Q: What does ML-r2SCAN give for amorphous Mo$_{56}$Fe$_{33}$Ti$_{11}$ (at.%) (remark: a learned potential made the glass)?
A: The density is 8.8 g/cm³.

Task: estimate the ML-r2SCAN+rVV10 result for amorphous Si$_{18}$Sb$_{12}$Te$_{70}$ (at.%) (remark: a learned potential made the glass).
Answer: density 5.0 g/cm³